Neural-network predictions for possibly hypothetical materials (not calculations):

[ML-r²SCAN] amorphous cobalt-zirconium-boron (52 at.% Co, 41 at.% Zr and 7 at.% B) (remark: a learned potential made the glass; the modulus is about 15% above a fully relaxed glass's): Young's modulus = 105 GPa
[ML-r2SCAN+rVV10] melt-quenched amorphous silicon-carbon-oxygen (44 at.% Si, 49 at.% C and 7 at.% O, mass density 2.287 g cm⁻³) (remark: a learned potential made the glass): Young's modulus = 173 GPa
[ML-r2SCAN+rVV10] melt-quenched amorphous Si-La-O (cation ratio Si:La = 53:47) (remark: a learned potential made the glass): Young's modulus = 76 GPa
[ML-r2SCAN+rVV10] melt-quenched amorphous Ca-doped WO₃ (11 cation % Ca) (remark: a learned potential made the glass): Young's modulus = 37.2 GPa
[ML-r2SCAN+rVV10] melt-quenched amorphous IGZO (Zn:In:Ga = 53:32:15) (remark: a learned potential made the glass): Young's modulus = 99 GPa
[ML-r2SCAN+rVV10] melt-quenched amorphous indium-tellurium-selenium (12 at.% In, 33 at.% Te and 55 at.% Se) (remark: a learned potential made the glass): Young's modulus = 20.2 GPa
[ML-r2SCAN+rVV10] amorphous Ge29Sn47S24 (remark: a learned potential made the glass): Young's modulus = 48.1 GPa
[ML-r2SCAN+rVV10] amorphous Sn65Si20Hf15 oxide (remark: a learned potential made the glass): Young's modulus = 112 GPa
[ML-r2SCAN+rVV10] melt-quenched amorphous Sn-Zn-Ga-Al-O (cation ratio Sn:Zn:Ga:Al = 39:29:20:12) (remark: a learned potential made the glass): Young's modulus = 121 GPa
[ML-r2SCAN+rVV10] melt-quenched amorphous Si-Sn-Ge-W-O (cation ratio Si:Sn:Ge:W = 44:38:13:5) (remark: a learned potential made the glass): Young's modulus = 70 GPa
[ML-r2SCAN+rVV10] amorphous B52Y31Al17 oxynitride with 50% N (remark: a learned potential made the glass): Young's modulus = 106 GPa
[ML-r2SCAN+rVV10] melt-quenched amorphous Hf-Al-Ti-O (cation ratio Hf:Al:Ti = 42:40:18) (remark: a learned potential made the glass): Young's modulus = 149 GPa
[ML-r2SCAN+rVV10] melt-quenched amorphous titanium-nitrogen-hydrogen (61 at.% Ti, 27 at.% N and 12 at.% H, mass density 2.383 g cm⁻³) (remark: a learned potential made the glass): Young's modulus = 190 GPa
[ML-r²SCAN] amorphous iron-silicon-phosphorus (78 at.% Fe, 9 at.% Si and 13 at.% P) (remark: a learned potential made the glass; the modulus is about 15% above a fully relaxed glass's): Young's modulus = 151 GPa
[ML-r2SCAN+rVV10] melt-quenched amorphous Hf₁₆.₃Al₁₅.₅Si₉O₂₉.₆N₂₉.₆ (remark: a learned potential made the glass): Young's modulus = 169 GPa
[ML-r2SCAN+rVV10] melt-quenched amorphous barium-arsenic-selenium (28 at.% Ba, 32 at.% As and 40 at.% Se) (remark: a learned potential made the glass): Young's modulus = 25.4 GPa